* Au1 Na1 Pb2 in Cmcm: ML-DFT-r2SCAN room-temperature resistivity 43.9 μΩ-cm
* Co1 Ga7 Sb8 in F-43m: ML-PBEsol+SOC room-temperature resistivity 47 μΩ-cm
* Li2Ni5Si in Pbam: ML-DFT-r2SCAN room-temperature resistivity 20.6 μΩ-cm
* Co2 In1 Mn1 in Fm-3m: ML-DFT-PBEsol room-temperature resistivity 30.2 μΩ-cm